Learned estimates of DFT results.

[ML-r2SCAN] Ti15Cu8Ta6 in R-3m: reflectance trough wavelength = 501 nm
[ML-r2SCAN] Sc2Sr3O5F2 in I4/mmm, 300 K: isochoric heat capacity per unit volume = 2.35 MJ/(m³ K)
[ML-r2SCAN] Al4Cu2La3 in C2/m: ε_2 at 1.5 eV excluding the intraband (Drude) term = 24.7
[ML-r2SCAN+rVV10 shifted to the HSE06 gap] C6H21Cl3N2 in P21: 589 nm birefringence = 0.0128